# Neural-network predictions (not calculations)

We ran ML-BEEF-vdW, on RPBE's structures on a (0 1 0)-oriented surface of orthorhombic RhPdGe2 (rhodium palladium germanide) (Pmn21, No. 31) and found that its energy of adsorption Ead of nitrogen at the BEEF-vdW level is 1.20 eV.

We ran an ML model of the study of adsorption in HSE06+D4 (starting from r2SCAN's structures) on the (0001) surface of Zr2SnC (P63/mmc) and found that its energy of adsorption of OH from the D4-corrected HSE06 hybrid functional is -3.08 eV.

We ran ML-r²SCAN on the (101) surface of ThNiSb2 (P4/nmm) and found that its ΔE_C* (r2SCAN) is 2.74 eV.

We ran ML-r²SCAN on a (1 1 -1)-oriented surface of monoclinic LaInSb2 (lanthanum indium antimonide) (P21/m, No. 11) and found that its ΔE_F* (r2SCAN) is -1.76 eV.

We ran ML-r²SCAN on a (1 0 0)-oriented surface of orthorhombic Mn5Ni6Si (manganese nickel silicide) (Immm, No. 71) and found that its H2O adsorption energy using the regularized-restored SCAN (r²SCAN) functional is -0.65 eV.

When a (1 0 2)-oriented surface of tetragonal Pt5PbGa intermetallic (P4/mmm, No. 123) is calculated with ML-r²SCAN, the ΔE_F* (r2SCAN) is -0.07 eV.

We ran an ML model of the study of adsorption in HSE06 (starting from r2SCAN's structures) on the (11-20) surface of LiZr2TaC2S2 (R-3m) and found that its ΔE_ads(OH) at the HSE06 level is -1.63 eV.

When a (10-10)-oriented surface of hexagonal ThPdIn intermetallic (P-62m, No. 189) is calculated with ML-r²SCAN, the CO adsorption energy using the regularized-restored SCAN (r²SCAN) functional is -2.07 eV.

When a (0 0 1)-oriented surface of monoclinic Pt2SbTe (P21/m, No. 11) is calculated with ML-RPBE, the Ead of S using RPBE is 0.42 eV.

We ran ML-RPBE on a (1 1 1)-oriented surface of tetragonal PtCuSi (platinum copper silicide) (P4/nmm, No. 129) and found that its Ead of N using RPBE is 0.53 eV.

When a (1 0 2)-oriented surface of orthorhombic Ca3Pd6Bi5 intermetallic (Pmmn, No. 59) is calculated with ML-RPBE, the *OH adsorption energy ΔE from RPBE is -0.74 eV.

When a (10-12)-oriented surface of trigonal Tb3Se2S (P-3m1, No. 164) is calculated with ML-r²SCAN, the ΔE_F* (r2SCAN) is -2.65 eV.

We ran an ML model of the study of adsorption in HSE06 (starting from r2SCAN+rVV10's structures) on a (0001)-oriented surface of trigonal Cu2GaSn2 intermetallic (P-3m1, No. 164) and found that its ΔE_ads(CO) at the HSE06 level is -0.21 eV.

We ran ML-RPBE on a (1 0 2)-oriented surface of tetragonal Ca4SnSb (calcium tin antimonide) (P4/mmm, No. 123) and found that its Ead of O using RPBE is -2.11 eV.

We ran ML-r²SCAN on the (01-111) surface of CaSn3Te4 (R-3m) and found that its OH adsorption energy using the regularized-restored SCAN (r²SCAN) functional is 0.30 eV.

When a (0 1 0)-oriented surface of monoclinic RhTiN2 (rhodium titanium nitride) (Cc, No. 9) is calculated with ML-r²SCAN, the ΔE_H* (r2SCAN) is -0.62 eV.

We ran an ML model of the study of adsorption in HSE06 (starting from r2SCAN's structures) on the (001) surface of VIn2Co2Cu2Au (Pm) and found that its sulfur adsorption energy calculated with the HSE06 hybrid functional is -0.63 eV.

When a (1 1 2)-oriented surface of tetragonal Hf3Rh4Zn intermetallic (P4/mmm, No. 123) is calculated with an ML model of the study of adsorption in HSE06+D4 (starting from r2SCAN's structures), the E_ads(O) from HSE06+D4 is -1.93 eV.

We ran ML-r²SCAN on a (1 2 2)-oriented surface of orthorhombic Cr3Co3Mn4 intermetallic (Amm2, No. 38) and found that its H2O adsorption energy using the regularized-restored SCAN (r²SCAN) functional is -0.79 eV.

We ran ML-RPBE on a (11-20)-oriented surface of rhombohedral NaBa3NpO6 (sodium barium neptunium oxide) (R-3c, No. 167) and found that its Ead of H using RPBE is -0.33 eV.

We ran ML-RPBE on a (1 0 1)-oriented surface of orthorhombic La2PdCu3 intermetallic (Fmmm, No. 69) and found that its Ead of H using RPBE is -0.45 eV.

We ran an ML model of the study of adsorption in HSE06 (starting from r2SCAN's structures) on a (0001)-oriented surface of hexagonal Sr3Ca9In4Pt9Au3 (P63/m, No. 176) and found that its chlorine adsorption energy calculated with the HSE06 hybrid functional is -2.27 eV.

When a (1 0 0)-oriented surface of orthorhombic F2Pb2S (Pnma, No. 62) is calculated with an ML model of the study of adsorption in HSE06 (starting from r2SCAN's structures), the ΔE_ads(NH3) at the HSE06 level is -0.43 eV.

When a (1 1 0)-oriented surface of cubic Zr6Au16Al7 intermetallic (Fm-3m, No. 225) is calculated with ML-RPBE, the *CO adsorption energy ΔE from RPBE is -1.91 eV.

We ran ML-r²SCAN on a (0 0 1)-oriented surface of tetragonal GaPdLi intermetallic (P4mm, No. 99) and found that its ΔE_F* (r2SCAN) is -1.97 eV.

When a (1 1 0)-oriented surface of monoclinic ZnBePN3 (Cc, No. 9) is calculated with ML-r²SCAN, the ΔE_F* (r2SCAN) is -0.08 eV.

When a (11-20)-oriented surface of rhombohedral Sr2Mg15Ag2 intermetallic (R-3m, No. 166) is calculated with ML-r²SCAN, the CO adsorption energy using the regularized-restored SCAN (r²SCAN) functional is -1.05 eV.

When a (0 1 0)-oriented surface of orthorhombic CuNi intermetallic (Cmmm, No. 65) is calculated with an ML model of the study of adsorption in HSE06+D4 (starting from r2SCAN's structures), the energy of adsorption of H2O from the D4-corrected HSE06 hybrid functional is -0.49 eV.

We ran ML-RPBE on the (001) surface of YMg2Ag2 (I4/mmm) and found that its Ead of S using RPBE is -2.54 eV.

When a (0 0 1)-oriented surface of monoclinic YNbMoPb intermetallic (C2/m, No. 12) is calculated with an ML model of the study of adsorption in HSE06+D4 (starting from r2SCAN's structures), the E_ads(H) from HSE06+D4 is -0.48 eV.

When a (1 0 0)-oriented surface of cubic CuIn2O4 (copper indium oxide) (Fd-3m, No. 227) is calculated with ML-r²SCAN, the OH adsorption energy using the regularized-restored SCAN (r²SCAN) functional is 0.94 eV.

When a (10-17)-oriented surface of rhombohedral Ag3TaTe3Se (R3m, No. 160) is calculated with an ML model of the study of adsorption in HSE06+D4 (starting from r2SCAN's structures), the E_ads(H) from HSE06+D4 is 0.73 eV.